Machine-learning estimates, not calculations

{"formula": "Yb3Si5 (10-11) on BaTe3 (101)", "xc": "ML-predicted r2SCAN+rVV10", "remark": "this method failed a lab check: work of separation", "ideal work of separation [J/m²]": 1.48}
{"formula": "MnPt (001) on OsSi (110)", "xc": "ML-predicted r2SCAN+rVV10", "remark": "this method failed a lab check: work of separation", "ideal work of separation [J/m²]": 3.91}
{"formula": "Mo3Ga (111) on Sm (0001)", "xc": "ML-predicted r2SCAN+rVV10", "ideal work of separation [J/m²]": 3.63}
{"formula": "HfMo2 (111) on InSb (111)B", "xc": "ML-predicted r2SCAN+rVV10", "remark": "this method failed a lab check: work of separation", "ideal work of separation [J/m²]": 3.3}